Estimated by a model fitted to DFT

formula, symmetry, case, method, binding energy (positive if they attract) (Fermi level at mid-gap) [eV]
4H-SiC, P63mc, Be on Si's site next to interstitial N, estimated hybrid DFT (HSE06), 1.96